Estimated by a model fitted to DFT

Pt(111) on top of Y2SiO5(−111) by ML-r2SCAN+rVV10 (remark: this method failed a lab check: a work of adhesion's change between two substrates) -> work of separation 1.2 J/m²